# Surrogate-model predictions for possibly hypothetical materials (not simulated directly)

Calculations on a film of α-GaF3(10-14) on tetragonal BaO2(001) with ML-r²SCAN+rVV10 with HSE06 band edges yield a valence offset (film less substrate) of -5.91 eV.
With ML-HSE06 + SOC, we obtain for the interface of In0.5Al0.375Ga0.125As with GaSb, strained to InP (001) (remark: this method failed a lab check) a hole barrier from the first layer into the second of -1.05 eV.